Estimates, from a fitted model

For each compound: ML-estimated thermal conductivity k [W m⁻¹ K⁻¹]; ML-estimated formation energy [eV per atom]; ML-estimated Debye temperature θ_D [K]
As0.96P0.04: 4.7, 0.01, 250
ZrH4: 14, -0.33, 570
BaCu4SnTe3As3: 1.7, -0.41, 210
Pd0.8H1.9Ru0.2: 17, 0.00, 320
Ni8Sn3Ge: 22, -0.26, 300
ZnSbSe3: 0.9, -0.42, 190
ZrY2O5: 4.3, -3.90, 510
KLaZr2O6: 3.0, -3.58, 520
ScAgSe2: 1.1, -1.24, 220
Mg0.1Ni0.9O (Fm-3m): 14, -1.42, 620
NaBi2AgSe4: 0.52, -0.47, 180
GdSbF8: 1.7, -3.10, 270
Ba0.6Sr0.4PrFeCuO5.15: 3.5, -2.44, 410
TaIrSb: 6.7, -0.40, 240
Ca3Ba5Si9O26: 1.7, -3.38, 450
Zr0.85Hf0.15N0.56: 20, -1.51, 410
ScGaO3: 12, -3.11, 610
Mg0.76Zn0.24Te: 4.1, -0.95, 200
Tl4VGaSe2S4: 0.31, -0.62, 150
Ba0.99Zn0.01F2: 5.3, -4.17, 280
GeNd2O6Sr: 2.5, -3.22, 440
CuAs2 (Pnnm): 16, -0.07, 300
Tl2NiGeS4: 0.77, -0.46, 190
BiAsP3: 2.5, -0.06, 250
LiAg9Te5: 0.23, -0.22, 140
RbMgAs: 3.0, -0.79, 250
Ba2Tl2S5: 0.71, -1.20, 180
Lu2Zn4FeO8: 4.3, -2.44, 380
Mn0.97Fe0.008Ga0.012Mg0.005CO3: 4.4, -1.84, 530
BaAl1.94Cr0.06O4: 2.9, -3.41, 430
Li3GaSe4: 2.4, -1.05, 240
GdMgAs: 2.7, -1.00, 290